Read every value below as a machine-learned estimate of what the stated method would give, not as a calculation or measurement. Some random noise has been added.

With surrogate hybrid DFT (HSE06), the association energy (neutral defects, energy released on pairing) for a copper substitutional on germanium complexed with a beryllium substitutional on silicon in zinc blende SiGe (ordered arrangement of the alloy atoms) is 0.26 eV.
The total binding energy (energy released on assembling the neutral cluster from isolated neutral defects) that surrogate hybrid DFT (HSE06) assigns to a cluster of three Mg and one Al substituted next to a vacancy in diamond cubic Si (Fd-3m) is about 5.7 eV.
Surrogate hybrid DFT (HSE06) stepwise interstitial binding energy for one O atom in an interstitial position held at a complex of one vacancy and two N on adjoining lattice sites in α-Ge (remark: all defects neutral): 2.5 eV.
Applied to the W interstitial held at the vacancy-dopant cluster C4V in diamond cubic Si (Fd-3m), surrogate hybrid DFT (HSE06) gives the incremental binding energy (separate cluster and interstitial minus the combined complex, all neutral) as 2.93 eV.
We consider interstitial Sc attached to a cluster of three Ge substituted next to a vacancy in silicon-I, for which the surrogate hybrid DFT (HSE06) neutral-interstitial binding energy is about 3.0 eV.
The surrogate hybrid DFT (HSE06) data give the binding energy for neutral defects (energy released on pairing) for a Cr interstitial adjacent to Mg on a lattice site in Si-I as 1.90 eV.
Result for the complex formed by a bromine atom occupying a silicon lattice site and a scandium interstitial defect in zinc-blende SiGe (alloy with ordered site occupancy), surrogate hybrid DFT (HSE06) level, pairing energy for neutral defects (> 0 is attractive): 2.2 eV.
As for Ni on Si's site next to P on Si's site in diamond cubic Si (Fd-3m), the pair binding energy for neutral defects (positive means attraction) with surrogate hybrid DFT (HSE06) comes out at 1.74 eV.
Surrogate hybrid DFT (HSE06) predicts the incremental interstitial binding energy for a vacancy whose nearest neighbours include three C in diamond-cubic germanium (Fd3̄m) after capturing a single Ta interstitial (remark: all defects neutral) to be 5.7 eV.
In the surrogate hybrid DFT (HSE06) description of a Re atom occupying a Si lattice site next to a Zr atom occupying a Ge lattice site in zinc-blende Si0.5Ge0.5 (F-43m, an ordered alloy), the pairing energy (positive means attraction) for neutral pair from neutral constituents is about 2.0 eV.
The surrogate hybrid DFT (HSE06) trap binding energy (last interstitial only, all species neutral, positive if trapped) for the vacancy-centred S4V cluster in Si-I after capturing interstitial Li is 1.4 eV.
According to surrogate hybrid DFT (HSE06), the complex binding energy (neutral defects, positive means attraction) for vanadium at an interstitial site next to a palladium atom occupying a silicon lattice site in zincblende SiGe (ordered alloy) equals about 2.0 eV.
Our surrogate hybrid DFT (HSE06) estimate of the binding energy for neutral defects (positive = bound) for the Ru–Cr complex (Ru_Ge–Cr_Ge) in zinc-blende GeSi (F4̄3m, no. 216, chemically ordered alloy) is 0.2 eV.
The value we adopt for the surrogate hybrid DFT (HSE06) Eb (neutral pair from neutral constituents, > 0 is attractive) of Cu on Ge's site next to W on Ge's site in diamond-cubic Ge (Fd-3m) is about 0.5 eV.
